Estimated by a model fitted to DFT

| Formula | Symmetry | System | Functional | Migration barrier [eV] |
|---|---|---|---|---|
| indium sesquioxide | Ia$\bar{3}$, No. 206 | Ru$_{\mathrm{i}}$ migration, bixbyite, singly positive | estimated HSE06 | 1.31 |
| titania | I4$_1$/amd, No. 141 | Mo$_{\mathrm{i}}$ migration, anatase, net charge +4 | ML-HSE06 | 1.82 |
| GeO2 | P3121 | H migration by the interstitial mechanism, α-quartz, charge -1 | surrogate r2SCAN | 0.67 |
| zinc(II) sulfide | F$\bar{4}$3m, No. 216 | Br$_{\mathrm{i}}$ migration, zinc-blende, singly negative | ML-HSE06 | 0.63 |
| lanthanum(III) oxide | P$\bar{3}$m1, No. 164 | Ta$_{\mathrm{i}}$ migration, hexagonal, net charge +5 | ML-r2SCAN | 1.83 |
| carbon | Fd$\bar{3}$m, No. 227 | migration of the F$_{\mathrm{C}}$–V$_{\mathrm{C}}$ pair, diamond-cubic, singly negative | surrogate r2SCAN | 5.01 |
| calcium fluoride | Fm$\bar{3}$m, No. 225 | Hf$_{\mathrm{i}}$ migration, fluorite-type, doubly positive | surrogate r2SCAN | 2.13 |
| scandium(III) oxide | Ia$\bar{3}$, No. 206 | W$_{\mathrm{i}}$ migration, bixbyite, singly positive | surrogate r2SCAN | 2.12 |
| ZnTe | F-43m | Cr migration by the interstitial mechanism, zinc-blende, charge +1 | estimated r2SCAN | 0.57 |
| germanium | Fd$\bar{3}$m, No. 227 | Si$_{\mathrm{i}}$ migration, diamond-cubic, doubly positive | estimated r2SCAN | 1.07 |
| titanium disilicide | Fddd, No. 70 | migration of the Ni$_{\mathrm{Si}}$–V$_{\mathrm{Si}}$ pair, C54 | ML-r2SCAN | 1.12 |
| gallium antimonide | F$\bar{4}$3m, No. 216 | Pt$_{\mathrm{i}}$ migration, zinc-blende, singly positive | surrogate HSE06 | 0.43 |
| silicon carbide | F$\bar{4}$3m, No. 216 | migration of the Cl$_{\mathrm{C}}$–V$_{\mathrm{C}}$ pair, 3C, singly positive | ML-predicted r2SCAN | 4.31 |
| boron arsenide | F$\bar{4}$3m, No. 216 | migration of the Hf$_{\mathrm{B}}$–V$_{\mathrm{B}}$ pair, zinc-blende, singly negative | ML-estimated HSE06 | 3.85 |
| silicon nitride | P6$_3$/m, No. 176 | Re$_{\mathrm{i}}$ migration, β-phase, net charge 0 | ML-estimated r2SCAN | 0.97 |
| Si2N2O | Cmc21 | S migration by the interstitial mechanism, orthorhombic, charge +2 | ML-predicted r2SCAN | 0.97 |
| aluminum | Fm$\bar{3}$m, No. 225 | migration of the Ti$_{\mathrm{Al}}$–V$_{\mathrm{Al}}$ pair, fcc | surrogate r2SCAN | 1.46 |
| GaP | F-43m | Te migration by the vacancy mechanism, zinc-blende, on P's site, paired with a vacancy of P, charge -2 | surrogate r2SCAN | 3.31 |
| yttrium aluminum garnet | Ia$\bar{3}$d, No. 230 | Ta$_{\mathrm{i}}$ migration, garnet, triply positive | ML-HSE06 | 1.52 |
| Al2O3 | C2/m | Se migration by the vacancy mechanism, θ-phase, on O's site, paired with a vacancy of O, charge +2 | estimated HSE06 | 2.61 |
| magnesia | Fm$\bar{3}$m, No. 225 | Nb$_{\mathrm{i}}$ migration, rock-salt, net charge +5 | surrogate HSE06 | 3.59 |
| aluminum arsenide | F$\bar{4}$3m, No. 216 | Ta$_{\mathrm{i}}$ migration, zinc-blende, singly positive | estimated r2SCAN | 1.7 |
| BeO | P63mc | Ti migration by the interstitial mechanism, wurtzite, charge 0 | ML-estimated HSE06 | 1.28 |
| zinc(II) oxide | P6$_3$mc, No. 186 | As$_{\mathrm{i}}$ migration, wurtzite, singly negative | surrogate HSE06 | 0.97 |